Surrogate-model predictions

compound & theory & remark & work of separation [J/m²] \\
\hline
Sm₂O₂Se (011̄1) [P3̄m1]/InI (001) [Cmcm] & ML-estimated r²SCAN+rVV10 & - & 0.41 \\
CaH₂ (001) [Pnma]/SnO₂ (101) [P4₂/mnm] & ML-estimated r²SCAN+rVV10 & - & 1.51 \\
Sn (110) [I4₁/amd]/V₃B₂ (100) [P4/mbm] & ML-estimated r²SCAN+rVV10 & - & 3.08 \\
Im-3m Nb(110) on Pbcn V2C(010) & ML-estimated r²SCAN+rVV10 & - & 4.93 \\
Tc (0001) [P6₃/mmc]/TaTe₂ (201̄) [C2/m] & ML-estimated r²SCAN+rVV10 & - & 1.67 \\
AuSn₄ (010) [Ccce]/SmRh (100) [Pm3̄m] & ML-estimated r²SCAN+rVV10 & - & 2.77 \\
LiPd (101̄0) [P6̄m2]/Cs₂S (001) [Pnma] & ML-estimated r²SCAN+rVV10 & this method failed a lab check: work of separation & 1.01 \\
Ga (001) [Cmce]/MoP (0001) [P6̄m2] & ML-estimated r²SCAN+rVV10 & - & 3.97 \\